Q: What does ML-r2SCAN give for Nb2Li16ON8 (P-42m)?
A: The electron polaron stabilization energy is 142 meV.

Task: estimate the ML-r2SCAN result for SrBaSb2O7 (P-1).
Answer: electron polaron stabilization energy 121 meV

Q: What does ML-r2SCAN+rVV10 and r2SCAN give for CuLuCaSeS2 (Cmcm)?
A: The electron polaron stabilization energy is 53 meV.

Q: What does ML-r2SCAN+rVV10 and r2SCAN give for Mg5TeS4 (R3m)?
A: The electron polaron stabilization energy is 45 meV.

Task: estimate the ML-r2SCAN result for Cd2GeP4 (Pnma).
Answer: electron polaron stabilization energy 7 meV

Q: What does ML-r2SCAN give for gittinsite (ZrCaSi2O7)?
A: The electron polaron stabilization energy is 354 meV.

Q: What does ML-r2SCAN+rVV10 and r2SCAN give for thallium gallium diselenide (C2/c)?
A: The electron polaron stabilization energy is 24 meV.

Task: estimate the ML-r2SCAN result for dicalcium silicate (Pbcm).
Answer: electron polaron stabilization energy 161 meV

Task: estimate the ML-r2SCAN result for Bi2Ba2O5 (Pnma).
Answer: electron polaron stabilization energy 116 meV

Q: What does ML-r2SCAN+rVV10 and r2SCAN give for Ge4Te7S (R-3m)?
A: The electron polaron stabilization energy is 9 meV.

Q: What does ML-r2SCAN give for LaSiO3 (P-31m)?
A: The electron polaron stabilization energy is 233 meV.

Q: What does ML-r2SCAN give for lead tellurite (P41)?
A: The electron polaron stabilization energy is 110 meV.

Task: estimate the ML-r2SCAN result for Ca2Ge3O8 (C2/m).
Answer: electron polaron stabilization energy 130 meV

Q: What does ML-r2SCAN give for NbMg2LaSb4 (Pmn21)?
A: The electron polaron stabilization energy is 12 meV.

Task: estimate the ML-r2SCAN result for MgNa4Ge2Se6 (C2).
Answer: electron polaron stabilization energy 54 meV

Q: What does ML-r2SCAN give for IrLi3H4 (Cmcm)?
A: The electron polaron stabilization energy is 38 meV.